Calculated results with some random noise added

{"compound": "4H-SiC", "system": "Ge on the Si site beside F at a C site", "method": "approximate HSE06", "transition level above valence band (0/-1) [eV]": 2.87}
{"compound": "α-Al2O3", "system": "carbon at an oxygen site next to magnesium in place of one aluminum atom", "method": "approximate HSE06", "remark": "the host may rearrange around C_O–Mg_Al(+3)", "(+3/+2) level measured from the valence band maximum [eV]": 1.9}